hexagonal Y2CSe(10-10) surface (No. 194) by an ML model of the study of adsorption in HSE06 (starting from r2SCAN+rVV10's structures) → adsorption energy of O by HSE06 -1.15 eV
cubic MnRu3 (No. 221) by ML-r2SCAN → plasma frequency 5.75 eV
rhombohedral Rb2GeTe3O12 (No. 166) by ML-r2SCAN → electronic permittivity by r2SCAN 3.61
RuAl(110)/MoN(10−10) (δ-MoN type) stack by ML-r2SCAN+rVV10 (remark: this method failed a lab check) → work of separation 3.23 J/m²
Pd(110)/ScNbO4(110) by ML-r2SCAN+rVV10 (remark: this method failed a lab check) → work of separation 1.30 J/m²
C4H20N18O2 (P-1) by ML-r2SCAN+rVV10 → formation energy -0.13 eV/atom
tetragonal V4Zn5(110) surface (No. 139) by ML-r2SCAN → work function 4.44 eV
ZrTh2O6 (P-31m) by ML-r2SCAN (remark: without LO-TO splitting) → highest zone-center phonon frequency 641 cm-1